Surrogate-model predictions

At the ML-predicted r2SCAN+rVV10 level, rhombohedral YOF(0001) on an orthorhombic Ag₃PS₄(010) substrate shows an interface separation energy of 0.38 J m⁻².
At the ML-predicted r2SCAN+rVV10 level, R32 Ni3S2(10-11) on P63/mmc Zr(0001) shows an interface separation energy of 3.56 J m⁻².
According to ML-predicted r2SCAN+rVV10, cubic HoRh(110) on a hexagonal InGaO₃(0001) substrate (remark: this method failed a lab check: work of separation) has an interface separation energy of 3.1 J m⁻².
According to ML-predicted r2SCAN+rVV10, Cmcm FeAl6(111) on P-421m BaS3(001) (remark: this method failed a lab check: work of separation) has an interface separation energy of 1.84 J m⁻².
According to ML-predicted r2SCAN+rVV10, tetragonal Mo₂B(101) on a tetragonal IrO₂(110) substrate has an interface separation energy of 3.8 J m⁻².
At the ML-predicted r2SCAN+rVV10 level, tetragonal NbPd₃(001) on a monoclinic Cu₂SiSe₃(010) substrate (remark: this method failed a lab check: work of separation) shows an interface separation energy of 2.62 J m⁻².
At the ML-predicted r2SCAN+rVV10 level, cubic NbC(100) on a tetragonal TaNi₂(110) substrate shows an interface separation energy of 3.38 J m⁻².
According to ML-predicted r2SCAN+rVV10, cubic SrTl(111) on a monoclinic Ta₂O₅(100) substrate (remark: this method failed a lab check: work of separation) has an interface separation energy of 1.33 J m⁻².
According to ML-predicted r2SCAN+rVV10, Cu(111) bonded to TiAl-terminated Ti₃AlC(001) (remark: this method has passed no lab check, and failed one on pairs that react) has a work of interfacial separation per unit area of 3.07 J m⁻².
According to ML-predicted r2SCAN+rVV10, cubic VN(100) on a cubic TbTe(100) substrate has an interface separation energy of 1.04 J m⁻².
According to ML-predicted r2SCAN+rVV10, cubic YSe(100) on a hexagonal Ru₂B₃(101̄2) substrate has an interface separation energy of 2.53 J m⁻².
According to ML-predicted r2SCAN+rVV10, tetragonal FePd(001) on an orthorhombic As₂O₅(100) substrate (remark: this method failed a lab check: work of separation) has an interface separation energy of 3.32 J m⁻².
At the ML-predicted r2SCAN+rVV10 level, cubic Mo(111) on a cubic NiSi₂(111) substrate shows an interface separation energy of 4.09 J m⁻².
At the ML-predicted r2SCAN+rVV10 level, cubic ZrC(100) on a trigonal SrMg₂Bi₂(101̄1) substrate (remark: this method failed a lab check: work of separation) shows an interface separation energy of 0.88 J m⁻².
According to ML-predicted r2SCAN+rVV10, Ag(001) bonded to Nb-terminated NbB₂(0001) (remark: this method has passed no lab check, and failed one on pairs that react) has a work of interfacial separation per unit area of 3.22 J m⁻².
According to ML-predicted r2SCAN+rVV10, Pm-3m YPd3(111) on Pm-3m TmAu(111) has an interface separation energy of 2.8 J m⁻².
According to ML-predicted r2SCAN+rVV10, cubic Pd(100) on an orthorhombic BiInO₃(110) substrate (remark: this method failed a lab check: work of separation) has an interface separation energy of 1.11 J m⁻².
At the ML-predicted r2SCAN+rVV10 level, I41md NbAs(101) on Cmcm ZrSi(111) shows an interface separation energy of 2.44 J m⁻².
According to ML-predicted r2SCAN+rVV10, rhombohedral Ti₅Al₂C₃(0001) on a rhombohedral B₆P(011̄2) substrate (remark: this method failed a lab check: work of separation) has an interface separation energy of 5.32 J m⁻².
At the ML-predicted r2SCAN+rVV10 level, cubic HoMg(110) on an orthorhombic YF₃(111) substrate (remark: this method failed a lab check: work of separation) shows an interface separation energy of 1.18 J m⁻².
At the ML-predicted r2SCAN+rVV10 level, Pm-3m ScPt3(111) on P21/m Pt6Si5(001) shows an interface separation energy of 3.47 J m⁻².
According to ML-predicted r2SCAN+rVV10, P-6m2 WN(10-12) on P-3m1 AgScSe2(10-12) (remark: this method failed a lab check: work of separation) has an interface separation energy of 2.06 J m⁻².
According to ML-predicted r2SCAN+rVV10, orthorhombic BiGaO₃(100) on a cubic CsH(100) substrate has an interface separation energy of 0.74 J m⁻².
According to ML-predicted r2SCAN+rVV10, orthorhombic LaInO₃(100) on an orthorhombic LaLuO₃(100) substrate has an interface separation energy of 2.75 J m⁻².